# Predictions of a model fitted to DFT for materials that may not exist (not first-principles results)

ML-r²SCAN+rVV10 run on Cs12Mg6Al (space group R-3, #148) finished: K0 = 8.0 GPa
ML-r²SCAN+rVV10 run on Ga2AlN3 (space group I-4m2, #119), neutral N vacancy defect (v_N), N-rich chemical potentials finished: formation energy E_f = 4.53 eV
ML-r2SCAN run on FeCo3Cu2 (space group P-62m, #189) finished: ΔEf = 0.09 eV atom⁻¹
an ML model of the study of a defect (r²SCAN+rVV10, against HSE06's band edges) run on MgCd3Te4 (space group P-43m, #215), La replacing Te (La_Te) (remark: further charges may be stable) finished: mid-gap defect formation energy in the most favourable chemical-potential limit = 3.08 eV
an ML model of the study of a defect (r²SCAN+rVV10, against HSE06's band edges) run on NaCa2LaS4 (space group P63/m), interstitial H (remark: further charges may be stable) finished: mid-gap defect formation energy in the most favourable chemical-potential limit = 1.34 eV
ML-r²SCAN+rVV10 run on melt-quenched amorphous (SnO2)0.678(Al2O3)0.111(GeO2)0.211 (remark: a learned potential made the glass) finished: formation energy per atom (E_form) = -1.97 eV atom⁻¹
ML-r2SCAN run on PtPd2Ga6 (space group Immm), (001) surface finished: surface energy per unit area = 1.07 J m-2
ML-r²SCAN+rVV10 with HSE06 band edges run on orthorhombic YScO3(100)/tetragonal CuGaS2(101) heterojunction finished: VBM of YScO3 relative to CuGaS2 = -2.43 eV
ML-r²SCAN+rVV10 run on amorphous B44Se23S25Te8 (remark: a learned potential made the glass) finished: elastic modulus (E) = 36.1 GPa
ML-r2SCAN run on Ni3Sn5Sb (space group P2/m, #10) finished: ωp = 4.77 eV
ML-r2SCAN run on Te impurity in Al at T = 500 K finished: ΔG_seg at grain boundaries = -1.09 eV
ML-r²SCAN+rVV10 with HSE06 band edges run on monoclinic tungsten trioxide-type WO3(001)/Pt(111) interface finished: electron barrier height = 0.37 eV
ML-r²SCAN+rVV10 with HSE06 band edges run on h-BN monolayer supported on TiN(100) (remark: this method failed a lab check) finished: electron barrier height = 1.30 eV
ML-r2SCAN run on Mo3Ge on Si(001) finished: areal energy density of the interface = 1.23 J m-2
ML-r²SCAN+rVV10 run on HfZnP(10-11) surface (space group P3, #143) finished: electron work function = 4.07 eV
ML-r²SCAN, quasi-harmonic to first order run on YCo5 (space group P6/mmm) finished: r2SCAN-calculated average linear thermal expansivity at room temperature = 12.5 ×10⁻⁶ K⁻¹